| formula | symmetry | theory | predicted energy gap [eV] |
|---|---|---|---|
| NbF₄ | C2/m, no. 12 | ML-r2SCAN+rVV10 | 1.18 |